Provenance: each value below was estimated by a machine-learned model emulating the named method, and none was calculated or measured. Some random noise has been added.

Within surrogate HSE06, the defect-pair binding energy for LaAlO3 containing the F-on-O substitution and the Mo-on-Al substitution as nearest neighbours (remark: all defects neutral) comes to about 0.30 eV.
For Ni(111) in contact with Ti-ended Ti3AlC2(0001) (312 MAX structure) across an interface containing Cl at 0.36 monolayer coverage (remark: this method has passed no lab check, and failed one on pairs that react), the relaxed separation work expected from surrogate r2SCAN+rVV10 is 1.2 J/m2.
The work of separation (relaxed separated slabs minus the joined interface, per unit area, with the impurity on its preferred side) obtained with surrogate r2SCAN for Ag(111) deposited over 1/2 ML of Al on HfO2(001) (baddeleyite structure) (remark: not checked against measurements) is 1.0 J/m².
According to surrogate r2SCAN+rVV10, the impurity-modified work of separation for Ru(0001) deposited over Cl at an areal density of 11.4 nm^-2 on rock salt-type NbC(001) (remark: this method has passed no lab check, and failed one on pairs that react) equals 1.32 J/m².
The relaxed work of separation obtained with surrogate r2SCAN for pseudobrookite-type Ta3N5(011) coated with Co(0001), with H at an areal density of 13.4 nm^-2 at the boundary (remark: not checked against measurements) is about 0.7 J/m2.
Within surrogate r2SCAN, the interfacial segregation energy for substitutional Se on the Si site in the interfacial region of La3In/Si(001) (remark: an idealized interface) comes to -3.43 eV.
At the surrogate r2SCAN level, the best-site segregation energy (interface minus semiconductor interior) for Zn at an interstitial site located at the Ge(001)/Au boundary (remark: an idealized interface) is about -2.5 eV.
System: the Sn3BeV cluster in silicon (remark: all defects neutral); functional: surrogate HSE06; overall binding energy: about 4.3 eV.
The predicted defect-pair binding energy (all species neutral, positive for attraction) for an interstitial Co atom adjacent to substitutional Hf on the Mo site in MoS2 (P63/mmc), using surrogate HSE06, is 1.3 eV.
The table lists the surrogate HSE06 binding energy (cost of moving the two defects far apart, all species neutral) for SiGe (F-43m) containing the Mn-on-Si substitution and F substituting for Ge as nearest neighbours as 1.9 eV.
